Surrogate-model predictions (not calculations)

CuMn4AlSe8 (F-43m) | ML-DFT-r2SCAN | formation energy -0.76 eV per atom
amorphous Ga39Al35La20Ti6 oxide | ML-DFT-r2SCAN (remark: a learned potential made the glass) | formation energy -2.94 eV/atom
Na6P4S10·4H2O (P-1, #2) | ML-DFT-r2SCAN | static dielectric constant 6.45
LaY2Re3N6 (P4/mmm) | ML-DFT-r2SCAN | mean linear thermal expansion at 300 K 6.9 ppm/K
Cmc21 Ag2GeS3(100) on Ama2 Sr2SnS4(010) | ML-r2SCAN+rVV10 with HSE06 band edges | valence offset (film less substrate) 0.27 eV
Ag2GeP2 (I-42d, #122) | ML-r2SCAN, quasi-harmonic to first order | mean linear thermal expansion at 300 K by r2SCAN 11.1 10⁻⁶/K
glassy (PbO)0.328(HfO2)0.306(SiO2)0.273(La2O3)0.093 | ML-r2SCAN+rVV10 (remark: a learned potential made the glass) | Young's modulus 66 GPa
Sn(100) contact to 1L-HfSe2 | ML-r2SCAN+rVV10 with HSE06 band edges (remark: this method failed a lab check) | electron barrier 0.23 eV
Sr2GaO3Cl (P4/nmm, #129) | ML-DFT-r2SCAN | hole mass 1.25 m_e
K3CdH5 (I4/mcm) | ML-DFT-r2SCAN | hole mass 1.49 m_e
gold in copper at 550 K | ML-DFT-r2SCAN | free energy of segregation to grain boundaries -0.33 eV
PbTi2VO6 (R3), (11-23) surface | ML-DFT-r2SCAN | surface energy 0.91 J/m²
Hf3AlN(001) on a Ba2PbO4(001) substrate | ML-r2SCAN+rVV10 with HSE06 band edges (remark: this method failed a lab check) | electron barrier -0.34 eV
Zn5Se4F2(010) slab (Pmn21, #31) | ML-DFT-r2SCAN | ionization energy 6.56 eV
Cu3NbSe4(110)/InBO3(10-14) heterostructure | ML-r2SCAN+rVV10 with HSE06 band edges | valence offset (film less substrate) 2.86 eV
Al2O3 with an Os3Sr overlayer | ML-DFT-r2SCAN (remark: a learned potential made the glass; this method failed a lab check) | effective work function 3.30 eV